# Surrogate-model predictions

## P63/mmc Re(0001) on P63/mmc CuAlO2(10-10), fit 3
ML-r2SCAN+rVV10 results
remark: this method failed a lab check
work of separation W$_{sep}$: 1.59 J m⁻²

## cubic TaC (100) on orthorhombic TiSi (210)
ML-r2SCAN+rVV10 results
remark: this method failed a lab check
work of separation W$_{sep}$: 2.03 J m⁻²

## tetragonal Ga$_2$AsP (112) [zincblende (110)] on orthorhombic GeS (100)
ML-r2SCAN+rVV10 results
remark: this method failed a lab check
work of separation W$_{sep}$: 0.38 J m⁻²

## Fm-3m NaBr(100) on I-42m Zr3GeO8(001)
ML-r2SCAN+rVV10 results
remark: this method failed a lab check
work of separation W$_{sep}$: 0.51 J m⁻²